Surrogate-model predictions

Within ML-estimated r2SCAN+rVV10, Cc Cu2GeSe3(010) on P-3m1 MgBr2(0001) is found to have a W_sep of 0.16 J/m2.
Within ML-estimated r2SCAN+rVV10, TiAl(101) on CdF2(111) (fluorite structure) (remark: this method failed a lab check: a work of adhesion's change between two substrates) is found to have a W_sep of 1.93 J/m2.
P4/nmm InBi(001) on I-4 Cu2ZnSnSe4(100) was studied in ML-estimated r2SCAN+rVV10 (remark: this method failed a lab check: work of separation), where its W_sep equals 0.78 J/m2.
Within ML-estimated r2SCAN+rVV10, the tetragonal Hf3Te2(001)/palmierite-type Sr3V2O8(01-12) interface (remark: this method failed a lab check: work of separation) is found to have a W_sep of 0.4 J/m2.
Within ML-estimated r2SCAN+rVV10, the cubic Ti2C(111)/rhombohedral HgIn(10-14) interface is found to have a W_sep of 2.81 J/m2.
Within ML-estimated r2SCAN+rVV10, R-3m SrNiF6(10-10) on P-421m BaS3(001) is found to have a W_sep of 1.14 J/m2.
Within ML-estimated r2SCAN+rVV10, the wurtz-stannite Cu2HgSiS4(110)/orthorhombic Mg2SiO4(100) interface is found to have a W_sep of 0.64 J/m2.
Within ML-estimated r2SCAN+rVV10, the pyrite-type PdAs2(100)/pyrite-type PtAs2(100) interface (remark: this method failed a lab check: work of separation) is found to have a W_sep of 2.06 J/m2.
Within ML-estimated r2SCAN+rVV10, the fcc Ni(100)/trigonal CaMg2N2(0001) interface (remark: this method failed a lab check: work of separation) is found to have a W_sep of 1.47 J/m2.
Within ML-estimated r2SCAN+rVV10, the cubic Mo3Ge(100)/cubic LaZn(110) interface is found to have a W_sep of 3.05 J/m2.
Li(110) on ZrO2(111) (baddeleyite structure) was studied in ML-estimated r2SCAN+rVV10 (remark: this method failed a lab check: a work of adhesion's change between two substrates), where its W_sep equals 1.18 J/m2.
the cubic BaMoO3(111)/bcc Li(111) interface was studied in ML-estimated r2SCAN+rVV10, where its W_sep equals 1.71 J/m2.
the C49 ZrSi2(010)/tetragonal NbP(001) interface was studied in ML-estimated r2SCAN+rVV10, where its W_sep equals 4.53 J/m2.
the β′-TaRu(101)/tetragonal Ta5Si3(110) interface was studied in ML-estimated r2SCAN+rVV10, where its W_sep equals 4.51 J/m2.
Ir(001) on CoSi2(110) (fluorite structure) was studied in ML-estimated r2SCAN+rVV10 (remark: this method has passed no lab check, and failed one on pairs that react), where its W_sep equals 5.15 J/m2.
Within ML-estimated r2SCAN+rVV10, the fcc Cu(110)/rhombohedral InF3(0001) interface (remark: this method failed a lab check: work of separation) is found to have a W_sep of 0.86 J/m2.